Estimated by a model fitted to DFT

- I-4 ZnGa2Te4(100) on C2/m Ga4GeO8(001): ML-r2SCAN+rVV10 work of separation 0.3 J/m^2
- Cmcm TiSi2(001) on I4/mmm Pt2Si(101): ML-r2SCAN+rVV10 work of separation 2.9 J/m^2
- rhombohedral RbErS2(10-14) on hexagonal AgAlO2(10-10): ML-r2SCAN+rVV10 work of separation 0.7 J/m^2
- Zn(0001) on B-ended ReB2(0001) (rhenium diboride structure): ML-r2SCAN+rVV10 (remark: this method has passed no lab check, and failed one on pairs that react) work of separation 1.2 J/m^2
- cubic RhSi(100) on orthorhombic Ni2Ge(100): ML-r2SCAN+rVV10 work of separation 2.8 J/m^2
- Pnnm Pd2B(101) on Fm-3m Ag(111): ML-r2SCAN+rVV10 work of separation 2.4 J/m^2
- R-3m Pt3Te4(0001) on Cmcm YSi(001): ML-r2SCAN+rVV10 work of separation 1.1 J/m^2
- cubic Cu(100) on tetragonal Nb5Ge3(101): ML-r2SCAN+rVV10 work of separation 3.1 J/m^2
- orthorhombic WTe2(001) on cubic TbHg(110): ML-r2SCAN+rVV10 work of separation 1.2 J/m^2
- cubic Pb(111) on cubic LaPb3(111): ML-r2SCAN+rVV10 work of separation 1.1 J/m^2
- tetragonal Mo3B2(110) on tetragonal SrGa4(101): ML-r2SCAN+rVV10 work of separation 3.6 J/m^2
- cubic Nb3Pt(110) on hexagonal CdSe(11-20): ML-r2SCAN+rVV10 (remark: this method failed a lab check: work of separation) work of separation 2.2 J/m^2
- hexagonal Nb3Te4(10-10) on orthorhombic Cu2GeTe3(121): ML-r2SCAN+rVV10 work of separation 1 J/m^2
- P63/mmc C(0001) on P-6m2 TaN(10-10): ML-r2SCAN+rVV10 work of separation 0.5 J/m^2
- orthorhombic NiGe(101) on orthorhombic AuSn4(001): ML-r2SCAN+rVV10 work of separation 1.6 J/m^2
- tetragonal IrO2(101) on rhombohedral MgB9N(10-11): ML-r2SCAN+rVV10 (remark: this method failed a lab check: work of separation) work of separation 3.4 J/m^2
- orthorhombic Cr3C2(001) on orthorhombic CrB4(101): ML-r2SCAN+rVV10 work of separation 4.7 J/m^2
- tetragonal TaRu(110) on tetragonal HfGeO4(112): ML-r2SCAN+rVV10 (remark: this method failed a lab check: work of separation) work of separation 3.1 J/m^2
- trigonal Pd3P2S8(0001) on trigonal TiS2(0001): ML-r2SCAN+rVV10 work of separation 0.1 J/m^2
- hexagonal ZnS(10-10) on rhombohedral KLaO2(0001): ML-r2SCAN+rVV10 work of separation 0.3 J/m^2
- Cd(0001) on FeB-structured TiB(210): ML-r2SCAN+rVV10 (remark: this method has passed no lab check, and failed one on pairs that react) work of separation 2 J/m^2
- tetragonal CuAu(001) on cubic Ca3SnO(110): ML-r2SCAN+rVV10 (remark: this method failed a lab check: work of separation) work of separation 2.2 J/m^2
- orthorhombic Ni2Ge(100) on hexagonal Re(0001): ML-r2SCAN+rVV10 work of separation 3.8 J/m^2
- tetragonal AlInP2(100) [zincblende (110)] on cubic SnTe(110): ML-r2SCAN+rVV10 work of separation 0.5 J/m^2